According to ML-r2SCAN with HSE06 band edges, a native nitrogen interstitial (N_i) in MgCN2 [P63/mmc] (Δμ at the growth limit of lowest defect ΔH_f) (remark: further charges may be stable) has a defect formation enthalpy with the Fermi energy at midgap of 5.6 eV.